AcHf (Pmma) by ML-DFT-r2SCAN → interband contribution to ε<sub>2</sub> at 0.5 eV 59
EuY3Ti2In3AgAu2 (Amm2) by ML-DFT-r2SCAN → interband contribution to ε<sub>2</sub> at 0.5 eV 52
Na<sub>4</sub>PbBi<sub>3</sub> (Pmma, no. 51) by ML-r2SCAN+rVV10 → interband contribution to ε<sub>2</sub> at 0.5 eV 31.9
SrAg2Au9 (I41/amd) by ML-DFT-r2SCAN → interband contribution to ε<sub>2</sub> at 0.5 eV 116
NbFeNiAs (Pnma, no. 62) by ML-r2SCAN+rVV10 → interband contribution to ε<sub>2</sub> at 0.5 eV 62
Sr2PdCuAl4 (Amm2) by ML-DFT-r2SCAN → interband contribution to ε<sub>2</sub> at 0.5 eV 58
La<sub>2</sub>MnIr<sub>3</sub>Si<sub>4</sub> (I4/mmm, no. 139) by ML-DFT-r2SCAN → interband contribution to ε<sub>2</sub> at 0.5 eV 48
Ho3ZrTi4Te2Se6 (P-6m2) by ML-r2SCAN+rVV10 → interband contribution to ε<sub>2</sub> at 0.5 eV 40.8
LaIrCdAl5 (Imm2) by ML-DFT-r2SCAN → interband contribution to ε<sub>2</sub> at 0.5 eV 41.6
Ta<sub>5</sub>Mn (C2/m, no. 12) by ML-DFT-r2SCAN → interband contribution to ε<sub>2</sub> at 0.5 eV 64
La<sub>2</sub>Al<sub>4</sub>ZnGe<sub>3</sub> (P-4m2, no. 115) by ML-DFT-r2SCAN → interband contribution to ε<sub>2</sub> at 0.5 eV 95
Sc3Ni2Rh5WF (P-1) by ML-DFT-r2SCAN → interband contribution to ε<sub>2</sub> at 0.5 eV 57
NiAu<sub>8</sub>Mn<sub>2</sub> (C2/m, no. 12) by ML-DFT-r2SCAN → interband contribution to ε<sub>2</sub> at 0.5 eV 86
Ca2V14Sb3Pd8 (Pbam) by ML-DFT-r2SCAN → interband contribution to ε<sub>2</sub> at 0.5 eV 58
Ba<sub>3</sub>Sc<sub>5</sub>Se<sub>8</sub> (R-3m, no. 166) by ML-DFT-r2SCAN → interband contribution to ε<sub>2</sub> at 0.5 eV 19.3
Y3MgCu2ZnIn2 (Amm2) by ML-DFT-r2SCAN → interband contribution to ε<sub>2</sub> at 0.5 eV 54